compound	theory	remark	result
monolayer WSe2/amorphous Sc0.6Zr0.4S1.7 interface	ML-r2SCAN with hybrid band edges	a learned potential made the glass; this method failed a lab check	conduction band step from WSe2 to Sc0.6Zr0.4S1.7 0.47 eV
4H-SiC/amorphous Ta0.9La0.1O2.4 interface	ML-r2SCAN with hybrid band edges	a learned potential made the glass; this method failed a lab check	conduction band step from 4H-SiC to Ta0.9La0.1O2.4 0.37 eV
4H-SiC/amorphous Sc0.6Ga0.4O1.5 interface	ML-r2SCAN with hybrid band edges	a learned potential made the glass; this method failed a lab check	conduction band step from 4H-SiC to Sc0.6Ga0.4O1.5 0.19 eV
amorphous Ti2Er2O7 on InSb	ML-r2SCAN with hybrid band edges	a learned potential made the glass; this method failed a lab check; 4f levels left out	conduction band step from InSb to Ti2Er2O7 2.43 eV